Output of a DFT surrogate for materials that may not exist.

niobium phosphide (103) (I41md)/CuNbO3(021) (C2/m) interface
functional: ML-r2SCAN+rVV10 with HSE06 band edges
remark: this method failed a lab check
electron barrier: 0.6 eV

rhombohedral gadolinium orthoborate (space group R-3, No. 148)
functional: ML-r2SCAN
remark: without LO-TO splitting
top optical phonon: 1242 cm-1

tetragonal Ba4Pr3Si3Ni4I5 (space group P4mm, No. 99)
functional: ML-rev-vdW-DF2
remark: 4f levels left out
estimated band gap: 0.0 eV

amorphous As85Ti15 oxynitride with 26% N
functional: ML-r2SCAN
remark: a learned potential made the glass
formation energy: -1.6 eV/atom

monoclinic Ag2CdAl4Te8 (space group C2, No. 5)
functional: ML-r2SCAN+rVV10
shear modulus: 18 GPa

In0.6875Ga0.3125As0.5625P0.4375/Ga0.1875In0.8125As heterojunction on a (001) InP substrate
functional: ML-HSE06 with spin–orbit coupling
remark: this method failed a lab check
hole barrier from the first layer into the second: -0.2 eV

monoclinic Y2Ga7BiP8 (space group P21, No. 4)
functional: ML-r2SCAN+rVV10
mean linear thermal expansion at 300 K: 7 ppm/K

ScGeTe3 (space group P-31m)
functional: ML-r2SCAN+rVV10
mean electron mass: 0.5 m_e

(101) tetragonal RhSF surface (space group P4/nmm, No. 129), from the bulk band edges
functional: ML-r2SCAN
ionization energy: 6.4 eV

orthorhombic SrAg2AuGe (space group Imm2, No. 44)
functional: ML-r2SCAN
estimated band gap: 0.0 eV

Cu2CdSnSe2S2 (space group C2), Sb on Se's site
functional: ML-r2SCAN with HSE06 band edges
remark: further charges may be stable
transition level above valence band (0/-1): 0.5 eV

Zn2Y2O5 (space group P21/c)
functional: ML-r2SCAN
static permittivity: 16